Estimated by a model fitted to DFT

Compound, Method, Remark, Work per unit area to separate the interface into two free surfaces [J m-2]
PdHg(101) on top of InGaAs2(001) [zincblende (100)], surrogate r2SCAN+rVV10, this method failed a lab check: work of separation, 1.21
Immm V3B4(110) on P4/mcc NbTe4(100), surrogate r2SCAN+rVV10, -, 1.26
P4/mmm FePd(001) on Fd-3m Co3O4(100), surrogate r2SCAN+rVV10, this method failed a lab check: work of separation, 4.48
WS2(0001) on top of B2O3(01-11), surrogate r2SCAN+rVV10, -, 0.23